formula  symmetry  theory  direct absorption edge (α = 10 μm⁻¹) [eV]
Be2SnGeAs4  P-1  ML-r2SCAN shifted to the HSE06 gap  2.35
C₁₈H₃₂AgN₂O₈P₂  P1̄  ML-r2SCAN+rVV10 shifted to the HSE06 gap  4.83
CsInBiSb3  Pnma  ML-r2SCAN+rVV10 shifted to the HSE06 gap  1.50
Mn(PO<sub>4</sub>)H  P-1  ML-r2SCAN+U shifted to the HSE06 gap  7.71
Rb<sub>2</sub>BeMnBr<sub>6</sub>  R3  ML-r2SCAN+rVV10 shifted to the HSE06 gap  5.39
Rb<sub>3</sub>Tb<sub>2</sub>TlSe<sub>6</sub>  C2/m  ML-r2SCAN shifted to the HSE06 gap + SOC  2.19
Ca<sub>3</sub>Ga<sub>2</sub>S<sub>6</sub>  R-3m  ML-r2SCAN+rVV10 shifted to the HSE06 gap  4.19
Ba<sub>2</sub>Sr<sub>3</sub>Ca<sub>4</sub>Br<sub>24</sub>  Imm2  ML-r2SCAN shifted to the HSE06 gap  2.86
Ga<sub>8</sub>H<sub>12</sub>N<sub>12</sub>  P2<sub>1</sub>/c  ML-r2SCAN+rVV10 shifted to the HSE06 gap  5.07
SrPaBr<sub>6</sub>  C2/c  ML-r2SCAN+rVV10 shifted to the HSE06 gap  6.09
V4Fe3MoO12  P4/mmm  ML-r2SCAN+U shifted to the HSE06 gap  1.97
SrDyAuTe<sub>3</sub>  Pnma  ML-r2SCAN+rVV10 shifted to the HSE06 gap  2.46
Ba<sub>4</sub>SbS<sub>2</sub>  P1  ML-r2SCAN+rVV10 shifted to the HSE06 gap  1.16
K<sub>3</sub>LaO<sub>3</sub>  Imma  ML-r2SCAN shifted to the HSE06 gap  4.68
HgCs₂GeO₄  I4̄  ML-r2SCAN shifted to the HSE06 gap  3.88
Ba2RhNbS6  C2/m  ML-r2SCAN shifted to the HSE06 gap  1.54
Ba<sub>6</sub>HoSc(LaO<sub>3</sub>)<sub>6</sub>  R-3  ML-r2SCAN shifted to the HSE06 gap  5.66
MgTi2O5  Cmcm  ML-r2SCAN shifted to the HSE06 gap  5.00
RbPb<sub>2</sub>IO<sub>6</sub>  P2<sub>1</sub>/c  ML-r2SCAN shifted to the HSE06 gap + SOC  4.23
Mg9Cd3O20F4  Immm  ML-r2SCAN+U shifted to the HSE06 gap  6.13
Pb<sub>3</sub>TeSe<sub>4</sub>I<sub>2</sub>  Amm2  ML-r2SCAN shifted to the HSE06 gap  2.15
Rb2Mn2SnS6  C2/m  ML-r2SCAN+rVV10 shifted to the HSE06 gap  1.85
Cu<sub>3</sub>Mn<sub>4</sub>Si<sub>3</sub>O<sub>12</sub>Se  P-43n  ML-r2SCAN+U shifted to the HSE06 gap  3.53
MnFe<sub>2</sub>BrOF<sub>5</sub>  P-3m1  ML-r2SCAN+U shifted to the HSE06 gap  2.81